To the reader: each result here is what a machine-learned model estimates the named functional would give, not a calculation or measurement. Some random noise has been added.

The entry for a zinc–chromium defect pair (Zn_La–Crᵢ) in A-La₂O₃ records the surrogate HSE06 hybrid DFT association energy (neutral defects, positive means attraction) as 5.2 eV.
If you need the separation energy per unit area (after relaxation, impurity kept on the side that minimizes the energy) for an interface holding S at a coverage of 1.12 ML between Sb(0001) and Sc₂O₃(110) (bixbyite type) (remark: this method failed a lab check: a work of adhesion's change between two substrates), surrogate r2SCAN+rVV10 gives 0.50 J/m2.
In the case of Cr(110) on Ta₂O₅(111) (B-type pentoxide type) with an amount of Si equivalent to 0.56 ML between them (remark: not checked against measurements), the relaxed separation work from surrogate r2SCAN meta-GGA is about 0.9 J/m2.
The surrogate HSE06 hybrid DFT number for the binding energy (positive if they attract) (between neutral defects) of the vacancy–oxygen complex (V_Ga–O_As) in CuAu-type In0.5Ga0.5As (ordered alloy) is about 1.5 eV.
Surrogate HSE06 hybrid DFT puts the binding energy (positive if they attract) (between neutral defects) for a Pt–Ag defect pair (Pt_i–Ag_W) in 2H-tungsten(IV) selenide at 2.8 eV.
At the surrogate HSE06 hybrid DFT level, the neutral-pair binding energy (positive when the pair is more stable than its separate neutral parts) for F occupying one Mo site and the Mn-on-Te substitution on neighbouring sites in 1L MoTe₂ is about 3.2 eV.
